| Formula | Space group | Functional | Compression modulus [GPa] |
|---|---|---|---|
| KBaYCr2O6 | P1, No. 1 | ML-r2SCAN+U | 127 |